# Output of a DFT surrogate for possibly hypothetical materials (not simulated directly)

Calculations on Sn2GeO4 [P2/c] with ML-DFT-r2SCAN yield a distance to the next conduction band of 0.25 eV. With ML-DFT-r2SCAN, we obtain for La2ZrS5 [Pnma] a distance to the next conduction band of 0.20 eV.